K6 Mn1 Se5 Sr1 in Cmmm, no. 65 was studied in ML-r²SCAN+rVV10 (remark: without LO-TO splitting), where its highest zone-center phonon frequency equals 203 cm-1.
Ag1 As1 Ge2 S6 in C2/c, no. 15 was studied in ML-r²SCAN+rVV10 (remark: without LO-TO splitting), where its highest zone-center phonon frequency equals 436 cm-1.
In1 N3 Si1 Sn1 in P3m1, no. 156 was studied in ML-r2SCAN (remark: without LO-TO splitting), where its highest zone-center phonon frequency equals 884 cm-1.
Within ML-r2SCAN, K11ZrAs5 in Cm (remark: without LO-TO splitting) is found to have a highest zone-center phonon frequency of 241 cm-1.
Within ML-r²SCAN+rVV10, C8H6N4O8 in P21/c (remark: without LO-TO splitting) is found to have a highest zone-center phonon frequency of 3362 cm-1.
Cr1 O5 Sr2 Y1 in P4/nmm, no. 129 was studied in ML-r²SCAN+U (remark: without LO-TO splitting), where its highest zone-center phonon frequency equals 745 cm-1.
Ba1 Fe5 O16 Se2 Sr2 in Cmc21, no. 36 was studied in ML-r²SCAN+U (remark: without LO-TO splitting), where its highest zone-center phonon frequency equals 805 cm-1.
Ba2 O6 Th1 Ti1 in P4/mmm, no. 123 was studied in ML-r2SCAN (remark: without LO-TO splitting), where its highest zone-center phonon frequency equals 701 cm-1.
Al3 Au3 Ca12 Mn1 Pt5 in P21/m, no. 11 was studied in ML-r2SCAN (remark: without LO-TO splitting), where its highest zone-center phonon frequency equals 304 cm-1.
C18H20LiN4O6 in P-1, no. 2 was studied in ML-r²SCAN+rVV10 (remark: without LO-TO splitting), where its highest zone-center phonon frequency equals 3448 cm-1.
BF3 in P21/c was studied in ML-r2SCAN (remark: without LO-TO splitting), where its highest zone-center phonon frequency equals 1340 cm-1.
Within ML-r2SCAN, C20H12N2O2 in P63mc, no. 186 (remark: without LO-TO splitting) is found to have a highest zone-center phonon frequency of 3290 cm-1.